Learned estimates of DFT results for materials that may not exist

La2ZnNi2B [P1] was studied in ML-DFT-r2SCAN, where its quasi-static Q_LSPR (−ε1/ε2) at 633 nm equals 0.08.
CaCu2Sn [P63/mmc] was studied in ML-DFT-r2SCAN, where its quasi-static Q_LSPR (−ε1/ε2) at 633 nm equals 0.40.
Within ML-DFT-r2SCAN, Nd3HfMg3In5Pd4 [Cm] is found to have a quasi-static Q_LSPR (−ε1/ε2) at 633 nm of 0.12.
Au6Zn2Rh [P-62m] was studied in ML-DFT-r2SCAN, where its quasi-static Q_LSPR (−ε1/ε2) at 633 nm equals 0.60.
Within ML-DFT-r2SCAN, Ca2In4PdPt [Amm2] is found to have a quasi-static Q_LSPR (−ε1/ε2) at 633 nm of 0.13.
Sc3Ru3Zn [Cmcm] was studied in ML-DFT-r2SCAN, where its quasi-static Q_LSPR (−ε1/ε2) at 633 nm equals 0.06.
Within ML-DFT-r2SCAN, Zr2Fe4Cu2Ag [Fd-3m] is found to have a quasi-static Q_LSPR (−ε1/ε2) at 633 nm of 0.17.
Within ML-DFT-r2SCAN, SrYIr4 [F-43m] is found to have a quasi-static Q_LSPR (−ε1/ε2) at 633 nm of 0.48.
Within ML-DFT-r2SCAN, MnPd5Ru2 [I4/mmm] is found to have a quasi-static Q_LSPR (−ε1/ε2) at 633 nm of 0.62.
Within ML-DFT-r2SCAN, Zn3ZrCo4 [Pmma] is found to have a quasi-static Q_LSPR (−ε1/ε2) at 633 nm of 0.04.
Within ML-DFT-r2SCAN, Ca2Ag4InMn3 [P-4m2] is found to have a quasi-static Q_LSPR (−ε1/ε2) at 633 nm of 1.10.
Within ML-DFT-r2SCAN, Y2NiRh3 [R-3m] is found to have a quasi-static Q_LSPR (−ε1/ε2) at 633 nm of 0.26.